Learned estimates of DFT results for known or invented materials.

Calculations on C3 Nb2 S3 Ti4 (P6₃/mmc) with ML-DFT-r2SCAN yield a formation energy of -1.28 eV/atom.